Output of a DFT surrogate for materials that may not exist (not first-principles results):

crystal  symmetry  theory  remark  result
SnTi₂C  P6₃/mmc  ML-DFT-r2SCAN  without LO-TO splitting  highest-frequency Γ mode without LO–TO splitting 626 cm⁻¹
Mo₂C(101) grown on BeO(0001)A  -  ML-r2SCAN+rVV10  this method failed a lab check  W_sep 2.2 J m-2